Estimates, from a fitted model

# ML-estimated unit-cell parameter a [Å]; ML-estimated Debye temperature [K]
AlNi₂ (space group Fd3̄m, No. 227) 6.03, 441
AlS₂ (space group P4/nmm, No. 129) 4.78, 392
CeFeCu (space group Fd3̄m, No. 227) 7.0, 200
Mn2.3InNi0.7 (space group P-43m) 6.4, 309
Ba5Tb8Zn4O21 (space group I4/m) 8.5, 374
ZnGeSb₂ (space group F4̄3m, No. 216) 6.12, 257
Ho₂TaCrO₇ (space group Fd3̄m, No. 227) 8.0, 471
Sr₀.₂₁Ba₀.₇₉FeO₃ (space group Pm3̄m, No. 221) 4.05, 461
PrB₂Pt₂O (space group I4/mmm, No. 139) 4.60, 326
YZnPd (space group P6̄2m, No. 189) 7.3, 244
Sr₃Ga₃As₅ (space group R3̄c, No. 167) 10.7, 260
ErSi₂Ru₃ (space group P6/mmm, No. 191) 5.82, 403
RbSrN2Cl7 (space group R-3m) 9.6, 168
Ta₀.₈₇Ti₀.₁₃O (space group Fm3̄m, No. 225) 6.9, 419
CuNiSe₂ (space group R3̄m, No. 166) 4.31, 235
CaTe(YO₃)₂ (space group R3̄, No. 148) 8.1, 384
Cs6Zn0.85Mn0.15Se4 (space group P63mc) 11.6, 120
GaCuSiP (space group P4/nmm, No. 129) 4.12, 404
Na2GeS3O8 (space group P63mc) 8.4, 352
HfRh₀.₉₉Fe₁.₀₁ (space group P6₃/mmc, No. 194) 5.58, 296
Fe₂MgPr₆Al₇Ge₄ (space group P4/mbm, No. 127) 9.2, 324
Pt₀.₉Pd₀.₁ (space group Im3̄m, No. 229) 5.90, 244
RbLiSe (space group P4/nmm) 4.61, 226
La₃MgGaSe₇ (space group P6₃, No. 173) 10.1, 232